# Output of a DFT surrogate for possibly hypothetical materials (not simulated directly)

Calculations on Cs$_3$Nd$_3$NiHgTe$_8$ in C2 with ML-DD-RSH-CAM with spin-orbit coupling (remark: 4f levels left out) yield an estimated energy gap of 1.61 eV.

With ML-HSE, we obtain for Ba$_3$Ca$_4$Zn$_3$SiO$_{12}$ in P2$_1$/c an estimated energy gap of 4.67 eV.

With ML-HSE, we obtain for NaSr$_2$AcS$_4$ in P2/m an estimated energy gap of 3.21 eV.

Calculations on CaCo$_4$Ni$_8$ in C2/m with ML-HSE yield an estimated energy gap of 0.00 eV.

Calculations on RbK2LaI6 in R3 with ML-HSE yield an estimated energy gap of 4.71 eV.

With ML-PBE0, we obtain for Sr$_3$EuTi$_8$H$_{40}$ in Cm an estimated energy gap of 1.66 eV.

With ML-HSE, we obtain for KTl$_2$Sc$_3$Se$_6$ in P-1 an estimated energy gap of 1.79 eV.

With ML-HSE, we obtain for Cu$_2$Ga$_2$SnO$_7$ in P2$_1$ an estimated energy gap of 3.29 eV.

With ML-DD-RSH-CAM with spin-orbit coupling, we obtain for Ag$_2$AsO$_4$ in P-62m an estimated energy gap of 1.53 eV.

With ML-HSE, we obtain for K4Te7Pt4Se3 in P4mm an estimated energy gap of 0.42 eV.

Calculations on ZnSeF in Pmn2$_1$ with ML-HSE yield an estimated energy gap of 2.16 eV.

Calculations on LiGaC in Im-3 with ML-DD-r2SCANH yield an estimated energy gap of 1.51 eV.

Calculations on ordered Si$_{0.5}$Ge$_{0.5}$P in Ima2 with ML-HSE yield an estimated energy gap of 0.75 eV.

With ML-GW (G0W0 from r2SCAN), we obtain for YPSe4 in P-1 an estimated energy gap of 2.64 eV.

With ML-DD-r2SCANH with spin-orbit coupling, we obtain for TlIn$_3$Se$_4$ in I422 an estimated energy gap of 1.02 eV.

Calculations on YPt$_5$Sn in P4mm with ML-HSE yield an estimated energy gap of 0.00 eV.

With ML-HSE, we obtain for Ba3AlSe4F in Pnma an estimated energy gap of 3.66 eV.

Calculations on CsK$_2$GdAl$_6$V$_2$O$_{18}$ in I-4 with ML-HSE yield an estimated energy gap of 4.56 eV.

Calculations on Ba$_4$ZrSiTe$_4$O$_4$ in P-1 with ML-HSE yield an estimated energy gap of 2.04 eV.

Calculations on C$_8$Li$_{10}$N$_4$O$_2$ in P2$_1$/c with ML-HSE yield an estimated energy gap of 3.21 eV.

With ML-evGW0, we obtain for ZrW$_2$O$_8$ in P-3m1 an estimated energy gap of 6.21 eV.

Calculations on K$_2$PbTeO$_6$ in R3 with ML-HSE06+D3 yield an estimated energy gap of 3.17 eV.

Calculations on Hg3TeS2 in Cc with ML-HSE yield an estimated energy gap of 0.12 eV.

With ML-DD-r2SCANH with spin-orbit coupling, we obtain for GeAs4S8 in F-43m an estimated energy gap of 1.32 eV.

Calculations on W$_2$Si$_3$As$_3$S$_4$ in P312 with ML-HSE yield an estimated energy gap of 1.47 eV.

With ML-HSE, we obtain for Na4CrRhSe6 in C2 an estimated energy gap of 0.18 eV.

With ML-evGW0, we obtain for ordered Ta$_{0.75}$Nb$_{0.25}$Cu$_3$TeS$_3$ in R3m an estimated energy gap of 2.28 eV.

With ML-HSE, we obtain for Cs$_9$Nb$_6$Zn$_{11}$S$_{43}$ in P-4m2 an estimated energy gap of 0.74 eV.

With ML-HSE, we obtain for BaAl2Si2 in Pnma an estimated energy gap of 0.00 eV.

With ML-HSE, we obtain for BaCaLaSbO$_6$ in P-1 an estimated energy gap of 5.62 eV.

With ML-GW (G0W0 from HSE06), we obtain for SrCaAgF$_5$ in P4/mmm an estimated energy gap of 6.58 eV.

Calculations on Pb$_2$Nd$_2$O$_7$ in Fd-3m with ML-DD-RSH-CAM with spin-orbit coupling (remark: 4f levels left out) yield an estimated energy gap of 3.08 eV.